Estimates from a network trained on simulations for possibly hypothetical materials:

[ML-r2SCAN meta-GGA] Tm₂TiO₅ (thulium titanium oxide) [Cmcm, #63]: κ_L (avg., isotopically pure, 300 K, r2SCAN-BTE) = 6.8 W/m-K
[ML-r²SCAN with HSE06 band edges] ordered ZnSn₀.₅Ge₀.₅P₂ [I4̄, #82], Ru-on-Zn substitution, at the chemical potential limit most favorable to the defect (remark: further charges may be stable): energy of defect formation with the Fermi level at the gap centre = 2.36 eV